Machine-learning estimates:

NiO3Zr [R-3c, No. 167], V_{Zr}
functional: ML-r²SCAN with HSE06 band edges
remark: further charges may be stable
(0/+) charge transition level above the VBM: 1.0 eV

CsSbSe3 [P21, No. 4], for T = 300 K
functional: ML-r²SCAN+rVV10
isotope-pure lattice thermal conductivity (LTC): 0.4 W/m·K

non-crystalline Te0.88Si0.12O2
functional: ML-r²SCAN+rVV10
remark: a learned potential made the glass
volumetric mass density: 5.3 g/cc

BHf5Sn3(10-10) [P63/mcm, No. 193]
functional: ML-DFT-r2SCAN
work function Φ: 4.4 eV